compound & method & remark & result \\
\hline
a-Sb₄₀Si₂₀Ga₂Te₃₈ & ML-r2SCAN+D3 & a learned potential made the glass & ΔE_form 0.05 eV/atom \\
Ir(111) bonded to La-terminated X1 oxyorthosilicate-type La₂SiO₅(010) & ML-r2SCAN+rVV10 & this method failed a lab check & ideal work of separation (W_sep) 1.10 J/m2 \\